Output of a DFT surrogate for possibly hypothetical materials (not first-principles results):

Q: What does ML-r²SCAN give for a neutral O vacancy in Sr5Pt2O9 (P321) (O-rich)?
A: The defect formation energy is 2.79 eV.

Q: What does ML-r²SCAN+rVV10 give for neutral V_H in Pb₄(CO₃)Cl₆·H₂O (P2₁/m) (hydrogen chemical potential at its upper limit)?
A: The defect formation energy is 3.08 eV.

Task: estimate the ML-r²SCAN result for neutral V_Se in Ta₂PuSe₆ (P4₂/mnm) (selenium chemical potential at its upper limit).
Answer: defect formation energy 2.71 eV

Task: estimate the ML-r²SCAN result for neutral Vac_Ni in VNi₃Ge₂ (P4/mmm) (nickel chemical potential at its upper limit).
Answer: defect formation energy 0.47 eV

Task: estimate the ML-r²SCAN result for neutral V_Li in LiTiPd₆ (Fm3̄m) (lithium chemical potential at its upper limit).
Answer: defect formation energy 2.21 eV

Task: estimate the ML-r²SCAN result for neutral V_La in LaAlB₄C₄ (R3) (lanthanum chemical potential at its upper limit).
Answer: defect formation energy 4.30 eV

Task: estimate the ML-r²SCAN result for neutral V_Se in CdIn₄As₄Se (R3m) (selenium chemical potential at its upper limit).
Answer: defect formation energy 2.76 eV

Task: estimate the ML-r²SCAN result for neutral V_Cu in YCuSb₂ (P4/nmm) (copper chemical potential at its upper limit).
Answer: defect formation energy 0.12 eV

Q: What does ML-r²SCAN give for a neutral Be vacancy in Nb5BeSi2 (I4/mcm) (Be-rich)?
A: The defect formation energy is 2.70 eV.

Task: estimate the ML-r²SCAN result for neutral V_Pd in Lu₂Pd₂In (P4/mbm) (palladium chemical potential at its upper limit).
Answer: defect formation energy 1.84 eV

Q: What does ML-r²SCAN give for a neutral N vacancy in Ge3WN4 (Pmc21) (N-rich)?
A: The defect formation energy is 2.15 eV.

Task: estimate the ML-r²SCAN result for neutral V_In in NaInH₄ (Pnma) (indium chemical potential at its upper limit).
Answer: defect formation energy 1.25 eV

Q: What does ML-r²SCAN give for neutral V_Ga in ScAg₂Ga (P6₃/mmc) (gallium chemical potential at its upper limit)?
A: The defect formation energy is 1.79 eV.

Task: estimate the ML-r²SCAN+rVV10 result for neutral Vac_O in scandium vanadate (C2/m) (oxygen chemical potential at its upper limit).
Answer: defect formation energy 4.13 eV

Task: estimate the ML-r²SCAN result for neutral V_N in Ba₆AgTeN₂ (P1̄) (nitrogen chemical potential at its upper limit).
Answer: defect formation energy 1.27 eV

Q: What does ML-r²SCAN give for neutral V_Mg in BaMgGe (P4/nmm) (magnesium chemical potential at its upper limit)?
A: The defect formation energy is 1.82 eV.

Q: What does ML-r²SCAN+rVV10 give for neutral V_Te in Zn₄CdTeSe₄ (I4̄m2) (tellurium chemical potential at its upper limit)?
A: The defect formation energy is 2.58 eV.

Task: estimate the ML-r²SCAN result for a neutral O vacancy in NaScSi2O6 (C2/c) (O-rich).
Answer: defect formation energy 6.07 eV

Task: estimate the ML-r²SCAN result for neutral V_O in CuNi₉O₁₀ (P1̄) (oxygen chemical potential at its upper limit).
Answer: defect formation energy 3.28 eV

Task: estimate the ML-r²SCAN result for a neutral Ge vacancy in WGe2 (P6222) (Ge-rich).
Answer: defect formation energy 0.20 eV

Task: estimate the ML-r²SCAN+rVV10 result for neutral V_Hg in Ba₂HgTe₃ (Pnma) (mercury chemical potential at its upper limit).
Answer: defect formation energy 1.67 eV

Q: What does ML-r²SCAN give for neutral V_Mg in Lu₂MgSiS₆ (Cc) (magnesium chemical potential at its upper limit)?
A: The defect formation energy is 5.49 eV.

Q: What does ML-r²SCAN+rVV10 give for neutral V_Se in Ga₂TeSe₂ (I4₁md) (selenium chemical potential at its upper limit)?
A: The defect formation energy is 2.45 eV.

Task: estimate the ML-r²SCAN+U result for neutral Vac_O in Fe₂V₃O₈ (Pca2₁) (oxygen chemical potential at its upper limit).
Answer: defect formation energy 4.12 eV

Q: What does ML-r²SCAN+rVV10 give for neutral V_Se in SAsSe₃ (R3̄) (selenium chemical potential at its upper limit)?
A: The defect formation energy is 0.51 eV.

Q: What does ML-r²SCAN give for neutral V_Mn in Zr₂TaMn₃ (I4/mmm) (manganese chemical potential at its upper limit)?
A: The defect formation energy is 1.77 eV.

Q: What does ML-r²SCAN give for neutral V_Sb in SrPt₄Sb₁₂ (Im3̄) (antimony chemical potential at its upper limit)?
A: The defect formation energy is 1.10 eV.

Task: estimate the ML-r²SCAN result for neutral V_O in Ba₃MnRu₂O₉ (P3̄m1) (oxygen chemical potential at its upper limit).
Answer: defect formation energy 3.58 eV

Q: What does ML-r²SCAN+rVV10 give for neutral V_Dy in DyAg₃Te₃ (R3̄) (dysprosium chemical potential at its upper limit)?
A: The defect formation energy is 5.59 eV.

Q: What does ML-r²SCAN give for neutral V_Si in Y₃Ni₄Ge₂Si₂ (Immm) (silicon chemical potential at its upper limit)?
A: The defect formation energy is 3.06 eV.

Q: What does ML-r²SCAN+U give for neutral V_Al in BeNiAl₄O₈ (Cmc2₁) (aluminum chemical potential at its upper limit)?
A: The defect formation energy is 11.12 eV.

Q: What does ML-r²SCAN give for neutral V_Pt in MgZrPt₂ (Fm3̄m) (platinum chemical potential at its upper limit)?
A: The defect formation energy is 1.46 eV.